A fitted model's guesses for known or invented materials:

amorphous calcium-zirconium-tungsten-boron (65 at.% Ca, 19 at.% Zr, 5 at.% W and 11 at.% B) | ML-DFT (r2SCAN) (remark: a learned potential made the glass; the modulus is about 15% above a fully relaxed glass's) | E-modulus: 22.8 GPa
K2LiMnP2 [Ibam] | ML-DFT (r2SCAN) | compression modulus: 28.7 GPa
LiB<sub>13</sub>C<sub>2</sub> [Imma, no. 74], P atom occupying a C lattice site (P<sub>C</sub>) | ML-DD-RSH-CAM (remark: further charges may be stable) | (0/−) defect level above the top of the valence band: 1.75 eV
ordered Ge<sub>0.5</sub>Si<sub>3.5</sub>As<sub>3</sub> [C2, no. 5] | ML-hybrid DFT (HSE06) | high-frequency dielectric constant: 10.6
Ag(111) on MgF2(110) (rutile structure) | ML-r2SCAN+rVV10 (remark: this method failed a lab check) | ideal work of separation (W<sub>sep</sub>): 0.49 J m-2
Y2CuAg3 [Pmm2] | ML-DFT (r2SCAN) | shear modulus: 20.3 GPa
Tl<sub>2</sub>Pb<sub>2</sub>O<sub>3</sub> [C2/c, no. 15] | ML-DFT (r2SCAN) | predicted electronic band gap: 1.60 eV
AgTa<sub>x</sub>Nb<sub>1−x</sub>O<sub>3</sub> (x = 0.75)/K<sub>x</sub>Na<sub>1−x</sub>TaO<sub>3</sub> (x = 0.5) heterojunction, coherently strained to (001)-oriented KTaO<sub>3</sub> | an ML model of a dielectric-dependent hybrid + SOC (remark: this method failed a lab check) | CBM of K<sub>0.5</sub>Na<sub>0.5</sub>TaO<sub>3</sub> relative to AgTa<sub>0.75</sub>Nb<sub>0.25</sub>O<sub>3</sub>: 0.26 eV